## TaSc2B6 [P6/mmm]
ML-DFT-r2SCAN results
imaginary dielectric function ε2 (interband only) at 1.5 eV: 9.1

## Sc4AuC2Si [P-6m2]
ML-DFT-r2SCAN results
imaginary dielectric function ε2 (interband only) at 1.5 eV: 14.5

## VCu [P4/mmm]
ML-DFT-r2SCAN results
imaginary dielectric function ε2 (interband only) at 1.5 eV: 22.2

## Hf2Si [Pnma]
ML-DFT-r2SCAN results
imaginary dielectric function ε2 (interband only) at 1.5 eV: 22.8

## ScTiP2Pt6 [P2/m]
ML-DFT-r2SCAN results
imaginary dielectric function ε2 (interband only) at 1.5 eV: 27.7

## SrCr4Si6 [I-42m]
ML-DFT-r2SCAN results
imaginary dielectric function ε2 (interband only) at 1.5 eV: 20.2

## ordered Ca0.75Sr0.25Zn [P4/mmm]
ML-DFT-r2SCAN results
imaginary dielectric function ε2 (interband only) at 1.5 eV: 6.04

## Sr2Au3Ge4Mg [P-4m2]
ML-DFT-r2SCAN results
imaginary dielectric function ε2 (interband only) at 1.5 eV: 13.7

## LaLiSb3 [Pbcm]
ML-DFT-r2SCAN results
imaginary dielectric function ε2 (interband only) at 1.5 eV: 16.1

## Pd3NiS6 [Cmcm]
ML-DFT-r2SCAN results
imaginary dielectric function ε2 (interband only) at 1.5 eV: 21.9

## Ga6Cu14GePd9 [Cmc21]
ML-DFT-r2SCAN results
imaginary dielectric function ε2 (interband only) at 1.5 eV: 21.4

## Cr4SnSiN2 [P-6m2]
ML-DFT-r2SCAN results
imaginary dielectric function ε2 (interband only) at 1.5 eV: 25.5